Surrogate-model predictions

hexagonal Tm(0001) deposited on A15 Cr<sub>3</sub>Si(111) by ML-estimated r2SCAN+rVV10 -> work of interfacial separation 3.86 J m⁻²
cubic HgF<sub>2</sub>(100) deposited on tetragonal BaTiO<sub>3</sub>(100) by ML-estimated r2SCAN+rVV10 -> work of interfacial separation 1.63 J m⁻²
Fm-3m Al(110) on R-3m BaSiF6(10-10) by ML-estimated r2SCAN+rVV10 (remark: this method failed a lab check: work of separation) -> work of interfacial separation 0.25 J m⁻²
tetragonal Hf<sub>2</sub>Si(001) deposited on cubic HfN(100) by ML-estimated r2SCAN+rVV10 -> work of interfacial separation 3.37 J m⁻²
tetragonal CoGa<sub>3</sub>(001) deposited on orthorhombic Ba<sub>5</sub>Sb<sub>4</sub>(201) by ML-estimated r2SCAN+rVV10 (remark: this method failed a lab check: work of separation) -> work of interfacial separation 1.7 J m⁻²
orthorhombic NiGe(011) deposited on cubic NbO(100) by ML-estimated r2SCAN+rVV10 -> work of interfacial separation 2.85 J m⁻²
zircon-type HfSiO<sub>4</sub>(100) deposited on monoclinic Ag<sub>2</sub>SiS<sub>3</sub>(10-1) by ML-estimated r2SCAN+rVV10 -> work of interfacial separation 0.32 J m⁻²
hexagonal C(0001) deposited on hexagonal ScB<sub>2</sub>(0001) by ML-estimated r2SCAN+rVV10 -> work of interfacial separation 1.32 J m⁻²
R-3m RbSmO2(0001) on P4/nmm PbBrF(001) by ML-estimated r2SCAN+rVV10 -> work of interfacial separation 0.22 J m⁻²
tetragonal Sn(110) deposited on trigonal CuScS<sub>2</sub>(11-20) by ML-estimated r2SCAN+rVV10 (remark: this method failed a lab check: work of separation) -> work of interfacial separation 0.77 J m⁻²
hexagonal La(0001) deposited on tetragonal AlInP<sub>2</sub>(112) [zincblende (110)] by ML-estimated r2SCAN+rVV10 (remark: this method failed a lab check: work of separation) -> work of interfacial separation 2.13 J m⁻²
hexagonal YSi<sub>2</sub>(10-10) deposited on rhombohedral KYS<sub>2</sub>(0001) by ML-estimated r2SCAN+rVV10 (remark: this method failed a lab check: work of separation) -> work of interfacial separation 0.28 J m⁻²
La(001)/MgF<sub>2</sub>(100) interface by ML-estimated r2SCAN+rVV10 (remark: this method failed a lab check: a work of adhesion's change between two substrates) -> work of separation (WoS) 0.51 J m⁻²
ζ-Fe2N-type W<sub>2</sub>C(010) deposited on tetragonal Nb<sub>5</sub>Se<sub>4</sub>(110) by ML-estimated r2SCAN+rVV10 -> work of interfacial separation 2.77 J m⁻²
NaCl-type HgPo(100) deposited on rhombohedral Ni<sub>3</sub>C(10-14) by ML-estimated r2SCAN+rVV10 -> work of interfacial separation 2.59 J m⁻²
CsCl-type VTc(100) deposited on tetragonal YB<sub>4</sub>(100) by ML-estimated r2SCAN+rVV10 -> work of interfacial separation 3.17 J m⁻²